Machine-learning estimates, not calculations

{"formula": "cubic HfC(100) on cubic TaN(100)", "xc": "ML-predicted r²SCAN+rVV10", "work of separation [J/m²]": 1.91}
{"formula": "tetragonal RuO2(110) on trigonal SnS2(0001)", "xc": "ML-predicted r²SCAN+rVV10", "remark": "this method failed a lab check: work of separation", "work of separation [J/m²]": 0.34}
{"formula": "P41212 SiO2(001) on Pa-3 MgTe2(100)", "xc": "ML-predicted r²SCAN+rVV10", "work of separation [J/m²]": 1.66}
{"formula": "TiAl-ended antiperovskite-type Ti3AlC(001)/Sb(0001) interface", "xc": "ML-predicted r²SCAN+rVV10", "remark": "this method has passed no lab check, and failed one on pairs that react", "work of separation [J/m²]": 1.27}
{"formula": "hexagonal Lu(0001) on cubic BaTe(100)", "xc": "ML-predicted r²SCAN+rVV10", "remark": "this method failed a lab check: work of separation", "work of separation [J/m²]": 1.03}
{"formula": "orthorhombic ScGe2(021) on tetragonal TiAl3(112)", "xc": "ML-predicted r²SCAN+rVV10", "work of separation [J/m²]": 2.29}
{"formula": "cubic V(110) on hexagonal MnBi(10-10)", "xc": "ML-predicted r²SCAN+rVV10", "work of separation [J/m²]": 2.71}
{"formula": "Fm-3m LaMg3(100) on Fm-3m Pd(100)", "xc": "ML-predicted r²SCAN+rVV10", "work of separation [J/m²]": 3.78}
{"formula": "hexagonal BaAl2O4(0001) on cubic BN(111)B", "xc": "ML-predicted r²SCAN+rVV10", "work of separation [J/m²]": 3.59}
{"formula": "cubic Ag(111) on tetragonal TaAs(103)", "xc": "ML-predicted r²SCAN+rVV10", "work of separation [J/m²]": 1.58}
{"formula": "cubic TiRe(111) on cubic ZrN(100)", "xc": "ML-predicted r²SCAN+rVV10", "work of separation [J/m²]": 3.38}
{"formula": "cubic ZrRu(100) on cubic SrCl2(111)", "xc": "ML-predicted r²SCAN+rVV10", "remark": "this method failed a lab check: work of separation", "work of separation [J/m²]": 0.86}
{"formula": "FeB-type TiSi(110)/TiAl(101) interface", "xc": "ML-predicted r²SCAN+rVV10", "remark": "this method has passed no lab check, and failed one on pairs that react", "work of separation [J/m²]": 3.04}
{"formula": "cubic LaSn3(100) on orthorhombic Ag3PS4(100)", "xc": "ML-predicted r²SCAN+rVV10", "remark": "this method failed a lab check: work of separation", "work of separation [J/m²]": 1.31}
{"formula": "cubic PtSn2(110) on cubic Ir(100)", "xc": "ML-predicted r²SCAN+rVV10", "work of separation [J/m²]": 3.42}
{"formula": "orthorhombic ScGe(001) on cubic MgO(100)", "xc": "ML-predicted r²SCAN+rVV10", "remark": "this method failed a lab check: work of separation", "work of separation [J/m²]": 0.63}